A fitted model's guesses for known or invented materials (not simulated directly)

When GaIrHf$_2$ (12$\bar{1}$) (space group P2$_1$/m) is calculated with ML-DFT (r2SCAN), the surface energy is 1.8 J/m².

When the (111) surface of BaBi2As2O9 (space group Cmc21) is calculated with ML-DFT (r2SCAN), the surface energy is 0.7 J/m².